Predictions of a model fitted to DFT for materials that may not exist (not calculations):

crystal; space group; theory; result
Rb2NiCl5; #148; ML-DFT-r2SCAN; compression modulus 17.0 GPa
SnMo2O8; #12; ML-DFT-r2SCAN; formation energy -1.95 eV atom⁻¹